Properties predicted by machine learning for known or invented materials:

## Pm-3m LuMg(100) on Pm-3m RuAl(110)
ML-r²SCAN+rVV10 results
remark: this method failed a lab check
ideal work of separation (W_sep): 3.56 J/m2

## film of Ba2NF (10-14) on ScB12 (110), coincidence cell 3
ML-r²SCAN+rVV10 results
remark: this method failed a lab check
ideal work of separation (W_sep): 2.29 J/m2

## film of Lu2WO6 (001) on cubic C (111)
ML-r²SCAN+rVV10 results
remark: this method failed a lab check
ideal work of separation (W_sep): 3.25 J/m2

## film of Mg2GeO4 (111) on SiO2 (10-10) [P3_121]
ML-r²SCAN+rVV10 results
remark: this method failed a lab check
ideal work of separation (W_sep): 3.96 J/m2

## film of TaB2 (10-12) on Rb2O (111)
ML-r²SCAN+rVV10 results
remark: this method failed a lab check
ideal work of separation (W_sep): 0.75 J/m2

## film of NiSi2 (111) on IrGe4 (0001)
ML-r²SCAN+rVV10 results
remark: this method failed a lab check
ideal work of separation (W_sep): 2.17 J/m2

## film of hexagonal C (0001) on YTaO4 (001)
ML-r²SCAN+rVV10 results
remark: this method failed a lab check
ideal work of separation (W_sep): 0.32 J/m2

## Im-3m W(100) on R-3m RbLaSe2(10-14)
ML-r²SCAN+rVV10 results
remark: this method failed a lab check
ideal work of separation (W_sep): 1.47 J/m2

## film of Er (10-11) on NdSe2 (100)
ML-r²SCAN+rVV10 results
remark: this method failed a lab check
ideal work of separation (W_sep): 2.07 J/m2

## film of NiSi (111) on CdCN2 (01-12), coincidence cell 2
ML-r²SCAN+rVV10 results
remark: this method failed a lab check
ideal work of separation (W_sep): 1.30 J/m2

## R-3m Pt2Te3(0001) on 6H SiC(0001)A, fit 2
ML-r²SCAN+rVV10 results
remark: this method failed a lab check
ideal work of separation (W_sep): 1.38 J/m2

## film of CuGaSe2 (110) on InSe (0001) [P-6m2]
ML-r²SCAN+rVV10 results
remark: this method failed a lab check
ideal work of separation (W_sep): 0.22 J/m2

## film of LaSb (100) on SrMg2As2 (10-11)
ML-r²SCAN+rVV10 results
remark: this method failed a lab check
ideal work of separation (W_sep): 0.73 J/m2

## film of AlAs (110) on ZnSiAs2 (110)
ML-r²SCAN+rVV10 results
remark: this method failed a lab check
ideal work of separation (W_sep): 1.87 J/m2

## film of Fe (110) on Ni3C (10-14)
ML-r²SCAN+rVV10 results
remark: this method failed a lab check
ideal work of separation (W_sep): 4.54 J/m2

## film of PdHg (101) on Ca2Si (001)
ML-r²SCAN+rVV10 results
remark: this method failed a lab check
ideal work of separation (W_sep): 1.77 J/m2

## film of HfRu (110) on FeRh (100)
ML-r²SCAN+rVV10 results
remark: this method failed a lab check
ideal work of separation (W_sep): 4.54 J/m2

## film of NiF2 (100) on Ti2C (110)
ML-r²SCAN+rVV10 results
remark: this method failed a lab check
ideal work of separation (W_sep): 2.99 J/m2

## Pnma NaMgF3(101) on I41/amd HfSiO4(100), fit 4
ML-r²SCAN+rVV10 results
remark: this method failed a lab check
ideal work of separation (W_sep): 1.25 J/m2

## P-43m Cu3VS4(100) on Pcca BiGaO3(001)
ML-r²SCAN+rVV10 results
remark: this method failed a lab check
ideal work of separation (W_sep): 0.77 J/m2

## film of BaWO4 (001) on GaGeTe (0001)
ML-r²SCAN+rVV10 results
remark: this method failed a lab check
ideal work of separation (W_sep): 0.27 J/m2

## film of YB6 (110) on TaC (100)
ML-r²SCAN+rVV10 results
remark: this method failed a lab check
ideal work of separation (W_sep): 2.23 J/m2

## film of Ba3As2O8 (0001) on YNiSb (110)
ML-r²SCAN+rVV10 results
remark: this method failed a lab check
ideal work of separation (W_sep): 0.74 J/m2

## film of Li (111) on V3Ge (110)
ML-r²SCAN+rVV10 results
remark: this method failed a lab check
ideal work of separation (W_sep): 2.20 J/m2

## Pnma Sr2Ge(100) on Amm2 KNbO3(100)
ML-r²SCAN+rVV10 results
remark: this method failed a lab check
ideal work of separation (W_sep): 1.09 J/m2

## film of Ti3SiC2 (0001) on CdTe (110)
ML-r²SCAN+rVV10 results
remark: this method failed a lab check
ideal work of separation (W_sep): 2.31 J/m2

## P42/mnm RuO2(100) on Immm V3B4(001), fit 2
ML-r²SCAN+rVV10 results
remark: this method failed a lab check
ideal work of separation (W_sep): 5.12 J/m2

## Fm-3m CoSi2(110) on P-3m1 Ag2F(10-10)
ML-r²SCAN+rVV10 results
remark: this method failed a lab check
ideal work of separation (W_sep): 2.16 J/m2

## Pn-3m Cu2O(111) on Fm-3m Cu(100)
ML-r²SCAN+rVV10 results
remark: this method failed a lab check
ideal work of separation (W_sep): 2.33 J/m2

## film of Ge3N4 (10-10) on ThRh3 (110), coincidence cell 3
ML-r²SCAN+rVV10 results
remark: this method failed a lab check
ideal work of separation (W_sep): 3.48 J/m2

## film of cubic GaN (110) on MgS (100)
ML-r²SCAN+rVV10 results
remark: this method failed a lab check
ideal work of separation (W_sep): 1.04 J/m2

## film of Co2FeAl (100) on FeSe2 (001)
ML-r²SCAN+rVV10 results
remark: this method failed a lab check
ideal work of separation (W_sep): 2.77 J/m2